Estimated by a model fitted to DFT

{"formula": "CoAl(110) on MoO3(100) (molybdite structure)", "xc": "estimated r²SCAN+rVV10", "remark": "this method failed a lab check: a work of adhesion's change between two substrates", "work of separation (WoS) [J m-2]": 1.54}
{"formula": "PaIr3 (111) [Pm-3m]/ruthenium diphosphide (010) [Pnnm] junction", "xc": "estimated r²SCAN+rVV10", "remark": "this method failed a lab check: work of separation", "work of interfacial separation [J m-2]": 4.05}
{"formula": "P63/mmc MgMoN2(10-10) on Pnnm RuP2(010)", "xc": "estimated r²SCAN+rVV10", "work of interfacial separation [J m-2]": 1.98}
{"formula": "Fm-3m Al(100) on Cmce BaSiN2(010)", "xc": "estimated r²SCAN+rVV10", "remark": "this method failed a lab check: work of separation", "work of interfacial separation [J m-2]": 0.51}